Estimated by a model fitted to DFT

ML-predicted r2SCAN+rVV10 gives the cubic CoSi(110)/monoclinic Cu2SnS3(010) interface (remark: this method failed a lab check: work of separation) a work of separation (WoS) of 1.6 J/m^2.
ML-predicted r2SCAN+rVV10 gives the C40 TaGe2(10-11)/orthorhombic W2C(010) interface a work of separation (WoS) of 3.85 J/m^2.
ML-predicted r2SCAN+rVV10 gives the orthorhombic W2C(111)/hcp Os(0001) interface a work of separation (WoS) of 5.06 J/m^2.
ML-predicted r2SCAN+rVV10 gives the WC-type MoP(0001)/L12 CuAu3(100) interface a work of separation (WoS) of 4.02 J/m^2.
ML-predicted r2SCAN+rVV10 gives the rhombohedral BiI3(0001)/monoclinic PrCuS2(001) interface a work of separation (WoS) of 0.26 J/m^2.
ML-predicted r2SCAN+rVV10 predicts that I41/amd Sn(101) on P4/mmm FeNi(100) has a work of separation (WoS) of 2.94 J/m^2.
ML-predicted r2SCAN+rVV10 gives Fm-3m ZrC(100) on Pm-3m YMg(100) a work of separation (WoS) of 2.17 J/m^2.
ML-predicted r2SCAN+rVV10 predicts that the cubic LaNi2(110)/orthorhombic CaCl2(110) interface (remark: this method failed a lab check: work of separation) has a work of separation (WoS) of 0.64 J/m^2.
ML-predicted r2SCAN+rVV10 gives the hexagonal Ru(10-10)/tetragonal AgAlSe2(110) interface (remark: this method failed a lab check: work of separation) a work of separation (WoS) of 2.23 J/m^2.
ML-predicted r2SCAN+rVV10 predicts that the tetragonal Hf3Ge(110)/tetragonal ZnGa2S4(100) interface (remark: this method failed a lab check: work of separation) has a work of separation (WoS) of 2.63 J/m^2.
ML-predicted r2SCAN+rVV10 predicts that the tetragonal Zr3Si(100)/tetragonal Ba4Sb2O(001) interface (remark: this method failed a lab check: work of separation) has a work of separation (WoS) of 1.46 J/m^2.
ML-predicted r2SCAN+rVV10 gives the cubic Ba3SnO(100)/L12 NbRh3(100) interface a work of separation (WoS) of 2.55 J/m^2.
ML-predicted r2SCAN+rVV10 gives P4132 Mo3Al2C(100) on Fm-3m PbS(100) (remark: this method failed a lab check: work of separation) a work of separation (WoS) of 1.78 J/m^2.
ML-predicted r2SCAN+rVV10 gives the trigonal MgBr2(0001)/orthorhombic CaCl2(110) interface a work of separation (WoS) of 0.14 J/m^2.
ML-predicted r2SCAN+rVV10 gives Pa-3 PtP2(110) on P4mm BaTiO3(110) a work of separation (WoS) of 1.37 J/m^2.
ML-predicted r2SCAN+rVV10 predicts that the AlB2-type YSi2(11-20)/cubic V3Ge(100) interface has a work of separation (WoS) of 2.95 J/m^2.
ML-predicted r2SCAN+rVV10 gives the α-Pa(110)/cubic Fe4N(111) interface a work of separation (WoS) of 4.48 J/m^2.
ML-predicted r2SCAN+rVV10 gives a film of Pd(111) on Al-terminated AlB2(0001) (aluminium diboride structure) (remark: this method has passed no lab check, and failed one on pairs that react) an interfacial cleavage energy of 4.88 J/m^2.
ML-predicted r2SCAN+rVV10 predicts that the hexagonal Pd2Ge(10-10)/cubic TiRu(100) interface has a work of separation (WoS) of 4.24 J/m^2.
ML-predicted r2SCAN+rVV10 predicts that Cmmm Ta5B6(010) on Pnnm RuSb2(101) (remark: this method failed a lab check: work of separation) has a work of separation (WoS) of 2.83 J/m^2.
ML-predicted r2SCAN+rVV10 gives the B2 HoRh(110)/tetragonal InGaP2(112) [zincblende (110)] interface (remark: this method failed a lab check: work of separation) a work of separation (WoS) of 2.32 J/m^2.
ML-predicted r2SCAN+rVV10 predicts that Pnma LaAsTe(001) on P4/nmm LaOF(001) has a work of separation (WoS) of 0.93 J/m^2.
ML-predicted r2SCAN+rVV10 predicts that the cubic Ir(111)/tetragonal CuInSe2(101) interface (remark: this method failed a lab check: work of separation) has a work of separation (WoS) of 1.85 J/m^2.
ML-predicted r2SCAN+rVV10 gives the antifluorite Rh2P(111)/rock-salt LiF(100) interface (remark: this method failed a lab check: work of separation) a work of separation (WoS) of 0.36 J/m^2.
ML-predicted r2SCAN+rVV10 predicts that the cubic ZrRu(110)/L12 VIr3(111) interface has a work of separation (WoS) of 5.03 J/m^2.
ML-predicted r2SCAN+rVV10 predicts that P4/mmm MnIr(112) on P42/mnm IrO2(100) has a work of separation (WoS) of 3.44 J/m^2.
ML-predicted r2SCAN+rVV10 gives the orthorhombic IrSi(101)/cubic CoAl(110) interface a work of separation (WoS) of 3.84 J/m^2.
ML-predicted r2SCAN+rVV10 predicts that the rhombohedral SbI3(0001)/tetragonal GeO2(110) interface has a work of separation (WoS) of 0.25 J/m^2.
ML-predicted r2SCAN+rVV10 gives the bcc Nb(100)/cubic ZrRh3(111) interface a work of separation (WoS) of 4.44 J/m^2.
ML-predicted r2SCAN+rVV10 predicts that Pnma Cr3C(011) on Fm-3m Au(111) has a work of separation (WoS) of 3.49 J/m^2.
ML-predicted r2SCAN+rVV10 gives Pnma PdGe(011) on P63/mmc AuSn(10-10) a work of separation (WoS) of 1.76 J/m^2.
ML-predicted r2SCAN+rVV10 gives I4/mcm Cr5B3(001) on Fm-3m ZrC(100) a work of separation (WoS) of 4.52 J/m^2.